Rough figures, taken from calculations and perturbed at random

Crystal, System, Functional, Remark, Binding energy for all-neutral constituents [eV]
monoclinic HfO2, S-on-O substitution with substitutional Ca on the Hf site as its nearest neighbour, approximate HSE06, the host may rearrange around Ca_Hf(0), 3.21